Surrogate-model predictions

Compound; Method; Work of separation [J/m²]
Nb2O5(100) covered by BaI2(101); ML-r²SCAN+rVV10; 0.5